Surrogate-model predictions

crystal, space group, system, functional, result
zinc-blende GaP, F-43m, Sn on Ga's site next to Zr on Ga's site, ML-predicted HSE06, binding energy (positive if they attract) (between neutral defects) 0.52 eV
diamond cubic Si, No. 227, B-As pair (B_Si–As_Si), ML-HSE06, binding energy (positive if they attract) (Fermi level at the conduction band's bottom) 0.37 eV